Surrogate-model predictions

4H-SiC [P6$_{3}$mc], F–B defect pair (F$_{C}$–B$_{Si}$) | estimated HSE06 hybrid DFT (remark: shallow levels aren't counted) | charge-state transition level (2+/1+) referenced to the VBM 1.81 eV
monoclinic HfO$_{2}$ [P2$_{1}$/c], Ni–K defect pair (Ni$_{i}$–K$_{Hf}$) | estimated HSE06 hybrid DFT (remark: shallow levels aren't counted) | charge-state transition level (2-/3-) referenced to the VBM 4.02 eV
h-BN, Mg–As defect pair (Mg$_{B}$–As$_{N}$) | ML-estimated HSE06 hybrid DFT (remark: shallow levels aren't counted) | charge-state transition level (3+/2+) referenced to the VBM 0.74 eV
alpha-quartz GeO$_{2}$ [P3$_{1}$21], Mn–N defect pair (Mn$_{i}$–N$_{O}$) | ML-predicted HSE06 hybrid DFT (remark: shallow levels aren't counted) | charge-state transition level (1+/0) referenced to the VBM 3.77 eV
alpha-quartz SiO2 [P3221], Be on Si's site next to Sc on Si's site | surrogate HSE06 hybrid DFT (remark: shallow levels aren't counted) | acceptor ionization energy (0/1-) 2.15 eV
hexagonal La$_{2}$O$_{3}$ [P-3m1], Hf–Cl defect pair (Hf$_{La}$–Cl$_{O}$) | surrogate HSE06 hybrid DFT (remark: shallow levels aren't counted) | charge-state transition level (4+/2+) referenced to the VBM 0.49 eV
corundum (Al$_{2}$O$_{3}$), Cu–Be defect pair (Cu$_{i}$–Be$_{Al}$) | estimated HSE06 hybrid DFT (remark: shallow levels aren't counted) | charge-state transition level (2+/1+) referenced to the VBM 1.18 eV
zircon-type HfSiO$_{4}$, Sr–F defect pair (Sr$_{Si}$–F$_{O}$) | ML-HSE06 hybrid DFT (remark: shallow levels aren't counted) | charge-state transition level (1-/3-) referenced to the VBM 6.44 eV
sinoite (Si$_{2}$N$_{2}$O), Li–Nb defect pair (Li$_{i}$–Nb$_{Si}$) | ML-HSE06 hybrid DFT (remark: shallow levels aren't counted) | charge-state transition level (0/2-) referenced to the VBM 5.81 eV
diamond cubic Si [Fd-3m], Au–Al defect pair (Au$_{Si}$–Al$_{Si}$) | ML-estimated HSE06 hybrid DFT (remark: shallow levels aren't counted) | charge-state transition level (1-/2-) referenced to the VBM 1.09 eV
monoclinic ZrO2 [P21/c], Mo on Zr's site next to S on O's site | ML-HSE06 hybrid DFT (remark: shallow levels aren't counted) | charge-state transition level (1+/0) referenced to the VBM 3.16 eV
β-Ga$_{2}$O$_{3}$, Cl–Li defect pair (Cl$_{i}$–Li$_{Ga}$) | ML-estimated HSE06 hybrid DFT (remark: shallow levels aren't counted) | charge-state transition level (1+/0) referenced to the VBM 1.23 eV
MgO [Fm-3m], Ti–C defect pair (Ti$_{Mg}$–C$_{O}$) | ML-HSE06 hybrid DFT (remark: shallow levels aren't counted) | charge-state transition level (6+/4+) referenced to the VBM 0.81 eV
zinc-blende InP [F-43m], Co–Cd defect pair (Co$_{i}$–Cd$_{In}$) | ML-HSE06 hybrid DFT (remark: shallow levels aren't counted) | charge-state transition level (1+/0) referenced to the VBM 0.61 eV
HfZrO4 [Pc], Te on O's site next to interstitial O, an ordered alloy | ML-estimated HSE06 hybrid DFT (remark: shallow levels aren't counted) | charge-state transition level (2+/0) referenced to the VBM 2.21 eV
zinc-blende SiGe [F-43m], vanadium (V, which isn't a vacancy) on Si's site next to interstitial Li, an ordered alloy | ML-estimated HSE06 hybrid DFT (remark: shallow levels aren't counted) | charge-state transition level (1+/0) referenced to the VBM 0.24 eV
wurtzite AlN [P63mc], Ag on Al's site next to interstitial N | ML-estimated HSE06 hybrid DFT (remark: shallow levels aren't counted) | charge-state transition level (2+/1+) referenced to the VBM 0.63 eV
rutile (TiO$_{2}$), In–Cu defect pair (In$_{Ti}$–Cu$_{Ti}$) | ML-estimated HSE06 hybrid DFT (remark: shallow levels aren't counted) | acceptor ionization energy (0/1-) 0.52 eV
wurtzite GaN [P6$_{3}$mc], vacancy–Hf defect pair (Va$_{Ga}$–Hf$_{Ga}$) | surrogate HSE06 hybrid DFT (remark: shallow levels aren't counted) | charge-state transition level (1+/0) referenced to the VBM 0.79 eV
cubic Y$_{2}$O$_{3}$, Sb–C defect pair (Sb$_{Y}$–C$_{O}$) | ML-HSE06 hybrid DFT (remark: shallow levels aren't counted) | charge-state transition level (2+/1+) referenced to the VBM 2.7 eV
diamond-cubic Ge [Fd-3m], Cr–Ga defect pair (Cr$_{i}$–Ga$_{Ge}$) | ML-predicted HSE06 hybrid DFT (remark: shallow levels aren't counted) | charge-state transition level (1+/0) referenced to the VBM 0.41 eV
β-Si$_{3}$N$_{4}$, Te–B defect pair (Te$_{N}$–B$_{Si}$) | ML-predicted HSE06 hybrid DFT (remark: shallow levels aren't counted) | charge-state transition level (0/2-) referenced to the VBM 5.33 eV
rhombohedral AlLaO$_{3}$ [R-3c], Sn–Mg defect pair (Sn$_{Al}$–Mg$_{La}$) | ML-HSE06 hybrid DFT (remark: shallow levels aren't counted) | acceptor ionization energy (0/1-) 5.02 eV
bixbyite In2O3 [Ia-3], Cl on O's site next to P on In's site | surrogate HSE06 hybrid DFT (remark: shallow levels aren't counted) | charge-state transition level (3+/1+) referenced to the VBM 1.98 eV